Learned estimates of DFT results for known or invented materials.

crystal & space group & case & theory & remark & result \\
\hline
a-Si$_{0.72}$Ca$_{0.28}$O$_{1.05}$N$_{0.45}$ & - & - & ML-r²SCAN with HSE06's shift & a learned potential made the glass; this method failed a lab check & predicted Tauc gap 5.47 eV \\
MnAs$_3$ & Pnma & (101) face & ML-r2SCAN & - & adsorption energy of NH3 by r2SCAN -0.67 eV \\
Zr$_6$N$_5$ & C2/m & - & ML-LDA & - & shear modulus 135 GPa \\
Sn7TiO16 & Immm & (100) surface & ML-r2SCAN & - & ionization potential 7.73 eV \\
USiSe & I4/mmm & - & ML-r²SCAN+rVV10 & - & bulk modulus 88 GPa \\
Dy2Ge2As2Pb5N2O19 & P3m1 & - & ML-r2SCAN & - & hole mass 3.6 m_e \\
amorphous Co72Hf28 oxide & - & - & ML-r²SCAN with HSE06's shift & a learned potential made the glass; this method failed a lab check & predicted Tauc gap 3.93 eV \\
Ba$_3$Y$_3$Zn$_4$ & Amm2 & - & ML-r2SCAN & - & predicted band gap 0.00 eV \\